Surrogate-model predictions

When Sr migration by the interstitial mechanism in ZrO2 in P21/c (monoclinic, charge +2) is calculated with ML-predicted r2SCAN, the migration barrier is 2.33 eV.